Estimates from a network trained on simulations

| Compound | Method | Remark | Result |
|---|---|---|---|
| tetragonal AgLaOS(001) deposited on orthorhombic MgTi2O5(001) | ML-r2SCAN+rVV10 with HSE06 band edges | - | ΔEv (AgLaOS relative to MgTi2O5) 2.05 eV |
| cubic PbSe(110) deposited on tetragonal NiF2(100) | ML-r2SCAN+rVV10 with HSE06 band edges | - | ΔEv (PbSe relative to NiF2) 3.46 eV |
| hexagonal InGaO3(11-20) deposited on scheelite-type CaZnF4(001) | ML-r2SCAN+rVV10 with HSE06 band edges | - | ΔEv (InGaO3 relative to CaZnF4) 2.26 eV |
| orthorhombic perovskite BaTiO3(100) deposited on tetragonal BaTiO3(210) | ML-r2SCAN+rVV10 with HSE06 band edges | - | ΔEv (film relative to the substrate) -0.34 eV |
| monoclinic As2Te3(201) deposited on rhombohedral RbNdS2(0001) | ML-r2SCAN+rVV10 with HSE06 band edges | 4f levels left out | ΔEv (As2Te3 relative to RbNdS2) -0.31 eV |
| 4H SiC(11-20) deposited on trigonal AlPO4(10-10) | ML-r2SCAN+rVV10 with HSE06 band edges | - | ΔEv (SiC relative to AlPO4) 4.33 eV |
| cubic CdF2(111) deposited on trigonal SrMg2As2(0001), lattice match 2 | ML-r2SCAN+rVV10 with HSE06 band edges | - | ΔEv (CdF2 relative to SrMg2As2) -4.80 eV |
| Fm-3m BaF2(111) on R-3 ZnPdF6(01-12) | ML-r2SCAN+rVV10 with HSE06 band edges | - | ΔEv (BaF2 relative to ZnPdF6) 1.17 eV |
| hexagonal GaN(11-20) deposited on cubic Cu3TaS4(110) | ML-r2SCAN+rVV10 with HSE06 band edges | - | ΔEv (GaN relative to Cu3TaS4) -0.65 eV |
| trigonal La2O3(0001) deposited on orthorhombic Sb2S3(100) | ML-r2SCAN+rVV10 with HSE06 band edges | - | ΔEv (La2O3 relative to Sb2S3) -1.23 eV |
| orthorhombic GeF2(101) deposited on rhombohedral MgTiO3(0001) | ML-r2SCAN+rVV10 with HSE06 band edges | - | ΔEv (GeF2 relative to MgTiO3) 0.90 eV |
| cubic PbF2(111) deposited on tetragonal SnO2(110) | ML-r2SCAN+rVV10 with HSE06 band edges | - | ΔEv (PbF2 relative to SnO2) 0.13 eV |
| cubic BeSe(110) deposited on SrZr2Sb2(0001) (P-3m1) | ML-r2SCAN+rVV10 with HSE06 band edges | - | ΔEv (BeSe relative to SrZr2Sb2) -2.21 eV |
| rhombohedral CdCN2(01-12) deposited on trigonal MgO2H2(0001) | ML-r2SCAN+rVV10 with HSE06 band edges | - | ΔEv (CdCN2 relative to MgO2H2) 1.30 eV |
| tetragonal BaMoO4(001) deposited on cubic ThO2(110) | ML-r2SCAN+rVV10 with HSE06 band edges | - | ΔEv (BaMoO4 relative to ThO2) -1.06 eV |
| tetragonal Sm2O2Te(103) deposited on cubic TiNiSn(110) | ML-r2SCAN+rVV10 with HSE06 band edges | 4f levels left out | ΔEv (Sm2O2Te relative to TiNiSn) -0.89 eV |